Learned estimates of DFT results for materials that may not exist.

[ML-DFT-r2SCAN] K5YbMo4O16 [C2/c], at 300 K: four-phonon percentage of the total scattering rate of heat-carrying phonons = 19
[ML-DFT-r2SCAN] TaNb2V5 [I4/mmm]: reflectance at 633 nm = 55 %